Rough figures, taken from calculations and perturbed at random

approximate HSE06 run on zincblende SiC, complex of a vacancy on the Si sublattice and B incorporated on the C sublattice (remark: B_C–v_Si(0) can rearrange into a lower defect; v_Si can rearrange into a lower defect) finished: binding energy Eb (energy cost of separating the pair) for (B_C–V_Si)⁰ formed from B_C⁰ + V_Si⁰ = 1.9 eV